Values estimated by a neural network

compound	functional	remark	density [g/cc]
Se62Te25W10Ge3 glass	ML-r2SCAN+rVV10	a learned potential made the glass	5.03
Ni81Si15Co4 glass	ML-DFT (r2SCAN)	a learned potential made the glass	8.34
Ni30Sb25Ge23Te22 glass	ML-r2SCAN+rVV10	a learned potential made the glass	6.32
Se62Sb18Ta13S7 glass	ML-r2SCAN+rVV10	a learned potential made the glass	5.46
Al2O3-Y2O3 glass (30 mol% Y2O3, balance Al2O3)	ML-r2SCAN+rVV10	a learned potential made the glass	3.84
Fe71Zr18P11 glass	ML-DFT (r2SCAN)	a learned potential made the glass	7.15
Ag52Te20Zn16Sb12 glass	ML-r2SCAN+rVV10	a learned potential made the glass	7.88
Fe49Ni32B19 glass	ML-DFT (r2SCAN)	a learned potential made the glass	7.77
amorphous Al50Si25K20Sr5 oxide	ML-r2SCAN+rVV10	a learned potential made the glass	2.57
SiO2-TiO2-La2O3-Ga2O3 glass (molar ratio 53.8:29.2:9.9:7)	ML-r2SCAN+rVV10	a learned potential made the glass	3.73
ZrO2-Ta2O5-GeO2-TeO2 glass (molar ratio 50.6:17.6:20:11.8)	ML-r2SCAN+rVV10	a learned potential made the glass	5.99
Zr0.85Hf0.15O1.41N0.4 glass	ML-r2SCAN+rVV10	a learned potential made the glass	6.21
Fe31As31Pb24Sb14 glass	ML-r2SCAN+rVV10	a learned potential made the glass	7.52
amorphous S44Si23Ga21In12 oxide	ML-r2SCAN+rVV10	a learned potential made the glass	3.31
Na2O-doped Y2O3 glass (7 mol% Na2O)	ML-r2SCAN+rVV10	a learned potential made the glass	4.95
amorphous Al40Zn31B29 oxide	ML-r2SCAN+rVV10	a learned potential made the glass	3.48
Al0.62Y0.32Hf0.06O1.04N0.33 glass	ML-r2SCAN+rVV10	a learned potential made the glass	4.35
amorphous Si75Y21B4 oxynitride with 43% N	ML-r2SCAN+rVV10	a learned potential made the glass	3.29
amorphous Sb38As17Se23Te22	ML-r2SCAN+rVV10	a learned potential made the glass	5.54
Mn49B33P18 glass	ML-DFT (r2SCAN)	a learned potential made the glass	5.63
Si0.5Al0.41Sr0.09O1.14N0.38 glass	ML-r2SCAN+rVV10	a learned potential made the glass	2.98
SnO2-MgO glass (molar ratio 67:33)	ML-r2SCAN+rVV10	a learned potential made the glass	5.76
Co67Sc23Ge10 glass	ML-DFT (r2SCAN)	a learned potential made the glass	6.88
Sn0.84Ti0.16O0.51N0.99 glass	ML-r2SCAN+rVV10	a learned potential made the glass	6.04